CsPrTe$_{4}$ (space group #125) | ML-r2SCAN | r2SCAN-calculated ε$_{inf}$ 8
Tl2Ga3H5Se4S6 (space group P21) | ML-HSE06, on the structure from r2SCANh | ε$_{∞}$ (HSE06) 5.1